Predictions of a model fitted to DFT for possibly hypothetical materials:

When the Bi(S) defect in LiS₄ScZn₂ [Pmn2₁, orthorhombic] is calculated with ML-HSE06 (remark: further charges may be stable), the (-/0) thermodynamic transition level above the valence band edge is 2.05 eV.